Values estimated by a neural network (not first-principles results)

Compound & Functional & Density [g/cm³] \\
\hline
melt-quenched amorphous S$_{29}$Se$_{52}$Si$_{19}$ & an ML model of a learned potential & 2.89 \\
amorphous Si53Sc22Au13Ta12 oxynitride with 21% N & an ML model of a learned potential & 3.96 \\
melt-quenched amorphous Ga$_{0.61}$Y$_{0.39}$O$_{1.5}$ & an ML model of a learned potential & 4.64 \\
melt-quenched amorphous Sb$_{19}$Se$_{62}$Si$_{19}$ & an ML model of a learned potential & 4.00 \\
amorphous Ge16Sb39Se30Ga15 & an ML model of a learned potential & 5.35 \\
amorphous Ge31Te57Se12 & an ML model of a learned potential & 5.11 \\
melt-quenched amorphous Ga$_{14}$Se$_{26}$Si$_{14}$Te$_{46}$ & an ML model of a learned potential & 4.56 \\
melt-quenched amorphous Si$_{0.5}$La$_{0.43}$Mg$_{0.07}$O$_{1.715}$ & an ML model of a learned potential & 4.34 \\
amorphous Ge31Ga12Se57 & an ML model of a learned potential & 4.60 \\
melt-quenched amorphous As$_{18}$S$_{53}$Sb$_{8}$Se$_{9}$Si$_{12}$ & an ML model of a learned potential & 2.86 \\
melt-quenched amorphous Ge$_{0.8}$Ti$_{0.2}$O$_{x}$N$_{y}$ (N/(N+O) = 0.2) & an ML model of a learned potential & 3.74 \\
melt-quenched amorphous Y$_{0.66}$Si$_{0.34}$O$_{x}$N$_{y}$ (N/(N+O) = 0.06) & an ML model of a learned potential & 4.40 \\